Estimates for ideal, clean interfaces

1. Sr (111)/Zr-ended Zr2SnC (0001) (211 MAX type): surrogate r²SCAN+rVV10 (remark: this method has passed no lab check, and failed one on pairs that react) interfacial work of separation 1.64 J/m²